Estimates from a network trained on simulations for materials that may not exist (not first-principles results).

With ML-r2SCAN+U, we obtain for MnO24P6Sb3 in P1, #1 a G-modulus of 44.2 GPa.
Calculations on 1L TiS3 on a Ru(10-10) electrode with ML-r2SCAN+rVV10 with HSE06 band edges (remark: this method failed a lab check) yield a barrier height ΦBn of 0.05 eV.
Calculations on Ho2Fe3Al in R-3m with ML-r2SCAN+rVV10 (remark: 4f levels left out) yield an estimated band gap Eg of 0.00 eV.
With ML-r²SCAN, we obtain for AgScSiTe4 in I-4, #82 an estimated band gap Eg of 1.35 eV.
Calculations on Mo3S2Se4TaTe2 in P3m1, #156 with ML-HSE yield an estimated band gap Eg of 0.00 eV.
Calculations on Zr substituting for Y (Zr_Y) in BaKO7Si2Y in P2_1/c, #14 with ML-HSE (remark: further charges may be stable) yield a donor level (+1/0) above Ev of 5.73 eV.
With ML-HSE, we obtain for Li6MgVP2O11 in P21/m an estimated band gap Eg of 3.82 eV.
With ML-r²SCAN, we obtain for Mg2Y/SiGe(110) an interfacial energy of -0.65 J/m^2.
With ML-r2SCAN+rVV10, we obtain for Au2Bi3FPt in P2/m, #10 an estimated band gap Eg of 0.00 eV.
Calculations on VIr on ZnSe(110) with ML-r2SCAN with HSE06 band edges (remark: this method failed a lab check) yield a barrier height ΦBn of 0.80 eV.
Calculations on amorphous Si22As11Te54Se13 with an ML model of a learned potential yield a mass density of 4.41 g/cm3.
Calculations on N vacancy in MgBe2WN4 in I-42m with ML-r2SCAN+rVV10 with HSE06 band edges (remark: further charges may be stable) yield a donor level (+1/0) above Ev of 2.99 eV.
Calculations on the (310) surface of TaNbS3 in Cmc21 with ML-r²SCAN yield an electron work function of 4.58 eV.
Calculations on the (1 1 0) face of CuInSb2Se5 in Cmc2_1, #36 (from the bulk band edges) with ML-r2SCAN+rVV10 yield an ionisation energy of 5.10 eV.
With ML-r²SCAN, we obtain for Ti alloyed with Te (T = 400 K) a ΔG_seg (bulk → GB) of -0.47 eV.
Calculations on the (1 1 0) face of AsCoO6Zn2 in C2/c, #15 with ML-r2SCAN+U yield an E_surf of 1.18 J/m^2.
Calculations on PdSn4/3C-SiC(001) with ML-r2SCAN with HSE06 band edges (remark: this method failed a lab check) yield a barrier height ΦBn of 0.51 eV.
Calculations on the (0 1 1) face of Bi3F3Ni2 in Amm2, #38 with ML-r²SCAN yield an electron work function of 4.34 eV.
With ML-r2SCAN+rVV10, we obtain for BaSnTe4Tl2 in P-42_1c, #114 (remark: without LO-TO splitting) a highest phonon wavenumber at q = 0 (without LO–TO splitting) of 177 cm^-1.
With ML-r²SCAN, we obtain for crystalline VWN2 on amorphous HfO2 (remark: a learned potential made the glass; this method failed a lab check) a WF_eff of 3.91 eV.
With ML-r2SCAN+rVV10, we obtain for the (320) surface of BaAs2F12 in P-1 (from the bulk band edges) an ionisation energy of 10.59 eV.
With ML-r2SCAN+rVV10 with HSE06 band edges, we obtain for Se vacancy in ZnAs4Se7 in P-3m1 (in the growth that favours it most) (remark: further charges may be stable) a defect formation energy at mid-gap of 0.76 eV.
Calculations on Al14Ga15Pt32Ta9Y9 in Pm, #6 with ML-r²SCAN yield a compression modulus of 166 GPa.
Calculations on Dy substituting for Sr (Dy_Sr) in As4Ba2Cu2Sr3 in P-3m1, #164 with ML-r2SCAN with HSE06 band edges (remark: further charges may be stable; 4f levels left out) yield a donor level (+1/0) above Ev of 0.67 eV.
With ML-r2SCAN with HSE06's shift, we obtain for amorphous Si0.84B0.07Ba0.05Al0.04O0.967N0.618 (remark: a learned potential made the glass; this method failed a lab check) an estimated E_Tauc of 5.23 eV.
Calculations on the tetragonal FeF2(001)/zircon-type ZrSiO4(100) heterointerface with ML-r2SCAN+rVV10 with HSE06 band edges yield a valence band discontinuity ΔEv (positive if higher in FeF2) of 2.70 eV.
With ML-DD-RSH-CAM, we obtain for substitutional Sb (Sb_Te) in Te in R-3, #148 (remark: further charges may be stable) an acceptor level (0/-1) above Ev of 0.00 eV.
With ML-r²SCAN, we obtain for the (1 3 0) face of CSeZr3 in Cmcm, #63 an electron work function of 3.49 eV.
Calculations on amorphous C88H8Si4 (density 2.959 g/cm³) with ML-r2SCAN+rVV10 (remark: a learned potential made the glass) yield a Young's modulus E of 572 GPa.
With ML-HSE, we obtain for the (0 1 0) face of ClF10Nb in P-1, #2 (from the bulk band edges) an ionisation energy of 10.83 eV.
Calculations on 1L WSi2N4 on an Au(111) electrode with ML-r2SCAN+rVV10 with HSE06 band edges (remark: this method failed a lab check) yield a barrier height ΦBn of 1.56 eV.
With ML-r2SCAN with HSE06 band edges, we obtain for H substituting for N (H_N) in Al5C3N in P6_3/mmc, #194 (under the most favorable growth conditions for the defect) (remark: further charges may be stable) a defect formation energy at mid-gap of 0.56 eV.